Machine-learning estimates for real and hypothetical materials

Crystal, Functional, Remark, Young modulus [GPa]
amorphous Fe41B46Ta13, ML-r²SCAN, a learned potential made the glass; the modulus is about 15% above a fully relaxed glass's, 236
a-FeLuCo (atomic ratio Fe:Lu:Co = 59:26:15), ML-r²SCAN, a learned potential made the glass; the modulus is about 15% above a fully relaxed glass's, 97
amorphous Si86Hf14 oxynitride with 50% N, ML-r²SCAN+rVV10, a learned potential made the glass, 155
a-FeCoNbB (atomic ratio Fe:Co:Nb:B = 43:12:8:37), ML-r²SCAN, a learned potential made the glass; the modulus is about 15% above a fully relaxed glass's, 217
amorphous Cu82Hf14Ca4, ML-r²SCAN, a learned potential made the glass; the modulus is about 15% above a fully relaxed glass's, 85
amorphous Ge39Sb35Se26, ML-r²SCAN+rVV10, a learned potential made the glass, 37.5
melt-quenched amorphous AsSbTe (atomic ratio As:Sb:Te = 7:24:69), ML-r²SCAN+rVV10, a learned potential made the glass, 20.7
"melt-quenched amorphous Si–K–P–O (23 at.% Si, 7.2 at.% K, 5.8 at.% P and 64 at.% O)", ML-r²SCAN+rVV10, a learned potential made the glass, 41.6
a-CoSiB (atomic ratio Co:Si:B = 67:8:25), ML-r²SCAN, a learned potential made the glass; the modulus is about 15% above a fully relaxed glass's, 199
amorphous Au65Ta28Sr7 oxide, ML-r²SCAN+rVV10, a learned potential made the glass, 61
amorphous P34N43Si23, ML-r²SCAN, a learned potential made the glass; the modulus is about 15% above a fully relaxed glass's, 113
"melt-quenched amorphous Al–Hf–O (22.2 at.% Al, 14.8 at.% Hf and 63 at.% O)", ML-r²SCAN+rVV10, a learned potential made the glass, 156
amorphous Hf31Si31Ta26Ti12 oxide, ML-r²SCAN+rVV10, a learned potential made the glass, 92
amorphous Zr52Ti48 oxide, ML-r²SCAN+rVV10, a learned potential made the glass, 132
"melt-quenched amorphous Si–Zr–B–O (15.1 at.% Si, 13.7 at.% Zr, 5.5 at.% B and 65.8 at.% O)", ML-r²SCAN+rVV10, a learned potential made the glass, 76
"melt-quenched amorphous Nb–Zr–O–N (22.1 at.% Nb, 13 at.% Zr, 32.5 at.% O and 32.5 at.% N)", ML-r²SCAN+rVV10, a learned potential made the glass, 140
"melt-quenched amorphous Hf–Y–Al–O (23.6 at.% Hf, 6.7 at.% Y, 4.9 at.% Al and 64.7 at.% O)", ML-r²SCAN+rVV10, a learned potential made the glass, 143
amorphous Ni40Ti24Hf21Nb15 oxide, ML-r²SCAN+rVV10, a learned potential made the glass, 117
"melt-quenched amorphous Al–Hf–Zr–O–N (18.6 at.% Al, 15.3 at.% Hf, 7.4 at.% Zr, 29.3 at.% O and 29.3 at.% N)", ML-r²SCAN+rVV10, a learned potential made the glass, 164
melt-quenched amorphous BiAsTe (atomic ratio Bi:As:Te = 27:33:40), ML-r²SCAN+rVV10, a learned potential made the glass, 23.7
amorphous Mo61Ti23Si16, ML-r²SCAN, a learned potential made the glass; the modulus is about 15% above a fully relaxed glass's, 165
"a-YBC (atomic ratio Y:B:C = 83:4:13, 2.183 g/cc)", ML-r²SCAN+rVV10, a learned potential made the glass, 48.6
amorphous Si95Mg5 oxynitride with 50% N, ML-r²SCAN+rVV10, a learned potential made the glass, 162
"melt-quenched amorphous Si–B–O–N (28.5 at.% Si, 14 at.% B, 16.7 at.% O and 40.8 at.% N)", ML-r²SCAN+rVV10, a learned potential made the glass, 177
"melt-quenched amorphous Al–Si–La–O (14.6 at.% Al, 13.4 at.% Si, 9.3 at.% La and 62.7 at.% O)", ML-r²SCAN+rVV10, a learned potential made the glass, 87
"melt-quenched amorphous Hf–Lu–Si–O (25.1 at.% Hf, 6.5 at.% Lu, 2.8 at.% Si and 65.6 at.% O)", ML-r²SCAN+rVV10, a learned potential made the glass, 137
amorphous Sn49Y26Pt25 oxynitride with 30% N, ML-r²SCAN+rVV10, a learned potential made the glass, 114
amorphous Fe45Hf38Ti10Y7 oxide, ML-r²SCAN+rVV10, a learned potential made the glass, 121
"melt-quenched amorphous Sn–Zn–Ga–O (20.5 at.% Sn, 17.8 at.% Zn, 1.2 at.% Ga and 60.6 at.% O)", ML-r²SCAN+rVV10, a learned potential made the glass, 117
"melt-quenched amorphous Ge–Zn–Sn–O (17.8 at.% Ge, 11.5 at.% Zn, 7.8 at.% Sn and 62.8 at.% O)", ML-r²SCAN+rVV10, a learned potential made the glass, 85
amorphous Ag7Te73Se20, ML-r²SCAN+rVV10, a learned potential made the glass, 21.7
"melt-quenched amorphous Nb–Al–Bi–O (15.3 at.% Nb, 12.2 at.% Al, 6.4 at.% Bi and 66.1 at.% O)", ML-r²SCAN+rVV10, a learned potential made the glass, 83